Machine-learning estimates, not calculations

At the ML-estimated r²SCAN+rVV10 level, tetragonal BaTiO₃(210) deposited on monoclinic ZnSiO₃(100) shows a work of interfacial separation of 1.49 J/m².

According to ML-estimated r²SCAN+rVV10, Os(0001) on top of NaF(001) (remark: this method failed a lab check: a work of adhesion's change between two substrates) has a work of separation (WoS) of 0.48 J/m².

According to ML-estimated r²SCAN+rVV10, Sc(0001) on top of Mo₂C(101) (remark: this method has passed no lab check, and failed one on pairs that react) has a work of separation (WoS) of 4.28 J/m².

According to ML-estimated r²SCAN+rVV10, cubic ZrB₁₂(100) deposited on tetragonal HfO₂(001) (remark: this method failed a lab check: work of separation) has a work of interfacial separation of 2.16 J/m².

At the ML-estimated r²SCAN+rVV10 level, Al(111) on Ta-ended Ta2AlC(0001) (211 MAX structure) (remark: this method has passed no lab check, and failed one on pairs that react) shows a work of separation (WoS) of 3.96 J/m².

According to ML-estimated r²SCAN+rVV10, cubic ErAuSn(110) deposited on cubic GaN(110) has a work of interfacial separation of 2.23 J/m².

At the ML-estimated r²SCAN+rVV10 level, cubic Al(110) deposited on hexagonal Tc(0001) shows a work of interfacial separation of 3.51 J/m².

According to ML-estimated r²SCAN+rVV10, tetragonal CuBS₂(110) deposited on cubic Li₂O(111) has a work of interfacial separation of 0.31 J/m².

At the ML-estimated r²SCAN+rVV10 level, rhombohedral MoB₂(011̄2) deposited on cubic NdCd(110) shows a work of interfacial separation of 2.78 J/m².

At the ML-estimated r²SCAN+rVV10 level, P63/mmc Ru2B3(10-10) on Fm-3m LaMg3(110) shows a work of interfacial separation of 3.3 J/m².

According to ML-estimated r²SCAN+rVV10, cubic YMg(110) deposited on cubic ScSe(100) has a work of interfacial separation of 1.35 J/m².

At the ML-estimated r²SCAN+rVV10 level, hexagonal YB₂(101̄1) deposited on hexagonal TaSi₂(0001) shows a work of interfacial separation of 3.06 J/m².

According to ML-estimated r²SCAN+rVV10, tetragonal Ta₄N₅(100) deposited on orthorhombic Pt₂Ge₃(100) has a work of interfacial separation of 2.33 J/m².

At the ML-estimated r²SCAN+rVV10 level, I4/mcm Pt3Ge(101) on P3221 SiO2(10-10) (remark: this method failed a lab check: work of separation) shows a work of interfacial separation of 2.11 J/m².

According to ML-estimated r²SCAN+rVV10, tetragonal RuO₂(100) deposited on trigonal HfTe₂(0001) has a work of interfacial separation of 0.35 J/m².

At the ML-estimated r²SCAN+rVV10 level, tetragonal Ti₅Te₄(110) deposited on tetragonal TaO₂(110) shows a work of interfacial separation of 1.28 J/m².